Estimates only: a machine-learned model predicted what each named method would give, and no value below is a calculation or measurement. Some random noise has been added.

Modelling a vacant site bordered by two Sb and one Zn in substitutional positions in Si (Fd-3m) (remark: all defects neutral) with ML-HSE06, one finds that the cumulative binding energy is about 5.1 eV.
According to ML-r2SCAN, the relaxed work of separation (impurity left on the energetically preferred surface) for the Cr(110)/VC(110) (rock salt structure) interface with Ti at 0.17 monolayer coverage (remark: not checked against measurements) equals 3.97 J/m2.
Question: For a substitutional Te atom at the Si(110) face beneath a layer of La (remark: an idealized interface), what is the interface segregation energy in ML-r2SCAN? Answer: -3.51 eV.
Evaluating the impurity-modified work of separation for Na(110) on SrF2(111) (fluorite structure) with 5.6 atoms of Mg per square nanometre where the two meet (remark: this method failed a lab check: a work of adhesion's change between two substrates) with ML-r2SCAN+rVV10 gives 0.49 J/m2.
Modelling the Ge-on-Si substitution where Tl meets Si(001) (remark: an idealized interface) with ML-r2SCAN, one finds that the interfacial dopant segregation energy is -0.4 eV.
Estimated bulk-to-interface segregation energy for Hf on Ge(110) with the N_i defect at the interface (remark: an idealized interface) (ML-r2SCAN): -3.0 eV.
Density functional theory with ML-HSE06 puts the total vacancy-dopant binding energy for a single Sn3BeV defect in germanium (remark: all defects neutral) at 2.6 eV.
ML-r2SCAN | fluorite-type NiSi2(111) coated with Ag(111), with Ti at a coverage of 0.86 ML at the boundary (remark: not checked against measurements) | relaxed work of adhesion | about 2.1 J/m2
[ML-r2SCAN] The relaxed work of adhesion for Ag(001) on WO2(111) (tugarinovite structure) with an amount of B equivalent to 0.38 ML between them (remark: not checked against measurements) is 1.3 J/m².
The defect binding energy (pair and separate parts all uncharged, positive means bound) that ML-HSE06 assigns to Mn on the Ti sublattice directly beside the Cr_i defect in SrTiO3 is about 4.72 eV.
Applied to Pd occupying one Zn site paired with Cr on the Zn sublattice at nearest-neighbour distance in ZnSe, ML-HSE06 gives the neutral-pair binding energy as 1.4 eV.
When a film of Cd(0001) on B-ended aluminium diboride-type ZrB2(0001) with H at a coverage of 0.85 ML at the interface (remark: not checked against measurements) is treated with ML-r2SCAN, the relaxed separation work is 0.2 J/m².
For reference, the ML-r2SCAN segregation energy per dopant atom for the In-on-Si substitution at the boundary between SiGe(001) and a film of CaSi (CrB type) (remark: an idealized interface) is -0.99 eV.
Note that the ML-HSE06 neutral-pair binding energy for zinc-blende ZnS with the Zn vacancy sitting right next to vanadium at a site normally held by Zn is about 4.1 eV.
Question: For a vacancy decorated with two S and two Al on adjacent substitutional sites in Ge, what is the vacancy-dopant cluster binding energy (amount by which the neutral cluster lies below all its isolated neutral parts) in ML-HSE06? Answer: 5.21 eV.
